Estimated by a model fitted to DFT

Fm-3m Al(100) on P213 ZrOS(100) by estimated r²SCAN+rVV10 (remark: this method failed a lab check: work of separation) => work per unit area to separate the interface into two free surfaces 1.72 J m-2
orthorhombic InGaN2(100) [wurtzite (11-20)] with a tetragonal MgGeAs2(100) overlayer by estimated r²SCAN+rVV10 => work per unit area to separate the interface into two free surfaces 1.78 J m-2